Machine-learning estimates, not calculations

Within estimated r²SCAN+rVV10, Im-3m Li(110) on Pm-3m BaMoO3(111) is found to have a work of separation of 1.5 J/m².
cubic ScPt3(100) on body-centered cubic Mo(111) was studied in estimated r²SCAN+rVV10, where its work of separation equals 4.5 J/m².